Machine-learning estimates, not calculations

Crystal, Theory, Remark, W_sep [J m⁻²]
I4/mcm Hf2Si(001) on Fm-3m K2O(110), ML-r²SCAN+rVV10, this method failed a lab check: work of separation, 1.5